Machine-learning estimates, not calculations

## ferroelectric orthorhombic HfO2, F_O substitution next to substitutional Se on the O sublattice
ML-predicted HSE06 results
remark: shallow levels aren't counted
+1/-1 thermodynamic level (from VBM): 5.31 eV

## α-Al2O3, chlorine replacing an oxygen atom paired with rhenium replacing an aluminum atom
ML-HSE06 results
remark: shallow levels aren't counted
+4/+3 charge-state transition energy above the VBM: 0.89 eV